Estimates, from a fitted model

Table. ML-estimated maximum zone-centre phonon frequency [cm⁻¹].
K₂O₃Ru is 693
Ba₂Nd₀.₆₅Mn₀.₃₅TeO₆ is 744
RuTe₀.₀₆S₁.₈₄ is 452
S₀.₀₅Se₀.₉₅ is 345
H5CoS2N2O5 is 2986
Hf₀.₅Ti₀.₅GeO₄ is 855
YN6 is 2323
LuFe₁.₉₅Cr₀.₀₅O₄ is 695
RbMn2O6 is 855
Ce₂Pt₂O₇ is 655
CeVTe4 is 254
Cs₂PtO₂ is 542
Tb₂S₄O₁₁ is 1138
Cs₂CaAg₂C₆ is 1894
TiCuN₂ is 714
Na₃YS₃O₁₂ is 1204
CeVAs3 is 283
Hf2O(VO4)2 is 979
SrSe2 is 239
Cs₂AgErCl₆ is 295
Li₂Y₁₄Ru₃Se₁₂O₁₆ is 623
CsMg₀.₉₅W₁.₀₅O₆ is 1026
Ni₂AlBrO₃ is 788
EuAl₂P₂ is 426